Surrogate-model predictions for known or invented materials.

* orthorhombic BiPoOAsF2(001) surface (Pmm2, No. 25): ML-DFT (r2SCAN) surface energy per unit area 0.18 J/m²
* trigonal MgMo2N2Se2(0001) surface (P-3m1, No. 164): ML-DFT (r2SCAN) surface energy per unit area 0.08 J/m²
* SnTiO3 (R3c), (10-14) surface: ML-DFT (r2SCAN) surface energy per unit area 0.73 J/m²
* monoclinic Li5Y6Mo3Rh3O26(011) surface (C2/c, No. 15): ML-DFT (r2SCAN) surface energy per unit area 1.09 J/m²
* trigonal BaLa2SiS2(01-11) surface (P-3m1, No. 164): ML-DFT (r2SCAN) surface energy per unit area 0.59 J/m²
* cubic Cu3Hg(221) surface (Pm-3m, No. 221): ML-DFT (r2SCAN) surface energy per unit area 1.09 J/m²
* hexagonal Y6CrTe2(11-21) surface (P-62m, No. 189): ML-r²SCAN+rVV10 surface energy per unit area 1.04 J/m²
* tetragonal CrMn4Al3(112) surface (P4/mmm, No. 123): ML-DFT (r2SCAN) surface energy per unit area 1.63 J/m²
* orthorhombic PbO(102) surface (Pmc2_1, No. 26): ML-DFT (r2SCAN) surface energy per unit area 0.23 J/m²
* orthorhombic Sr3Mg7Ga4(130) surface (Immm, No. 71): ML-DFT (r2SCAN) surface energy per unit area 0.76 J/m²
* tetragonal Ra2MoO5(101) surface (I4cm, No. 108): ML-DFT (r2SCAN) surface energy per unit area 0.44 J/m²
* triclinic Tl3(Nb2O2F10)(NbF6) (P-1, No. 2), (111) facet: ML-r²SCAN+rVV10 surface energy per unit area 0.24 J/m²